Estimated by a model fitted to DFT

When I4/m Ti5Te4(110) on Cmcm YGe(010) is calculated with ML-r2SCAN+rVV10, the work of separation is 1.08 J/m².
When hexagonal Hf5Ge3(10-11)/hexagonal Pm(0001) is calculated with ML-r2SCAN+rVV10, the work of separation is 2.66 J/m².
We ran ML-r2SCAN+rVV10 on Fddd TiSi2(111) on I-42d CuBSe2(101) (remark: this method failed a lab check: work of separation) and found that its work of separation is 1.6 J/m².
When fcc silver(111)/cuprite cuprous oxide (111) is calculated with ML-r2SCAN+rVV10 (remark: this method failed a lab check: work of separation), the work of separation is 1.75 J/m².
When Pm-3m PrHg(110) on C2/m Lu2Si2O7(110) is calculated with ML-r2SCAN+rVV10 (remark: this method failed a lab check: work of separation), the work of separation is 1.02 J/m².
We ran ML-r2SCAN+rVV10 on CuZn(110) on HfSiO4(101) (zircon structure) (remark: this method failed a lab check: a work of adhesion's change between two substrates) and found that its work of separation is 1.16 J/m².
We ran ML-r2SCAN+rVV10 on Fd-3m YPt2(110) on P21/m ZrTe3(10-1) and found that its work of separation is 1.7 J/m².
When trigonal tantalum hemicarbide (01-11)/cubic nickel monoaluminide (110) is calculated with ML-r2SCAN+rVV10, the work of separation is 3.32 J/m².
We ran ML-r2SCAN+rVV10 on anti-ThCr2Si2-type Gd2BiO2(101)/α-Ti3AlC2(0001) and found that its work of separation is 2.99 J/m².
We ran ML-r2SCAN+rVV10 on B2 TiRe(111)/titanium disilicide (010) (Fddd) and found that its work of separation is 5.13 J/m².
When orthorhombic hafnium disilicide (010)/hexagonal tungsten carbide (10-10) is calculated with ML-r2SCAN+rVV10, the work of separation is 4.09 J/m².
When orthorhombic scandium monosilicide (111)/cubic trimolybdenum silicide (110) is calculated with ML-r2SCAN+rVV10, the work of separation is 3.42 J/m².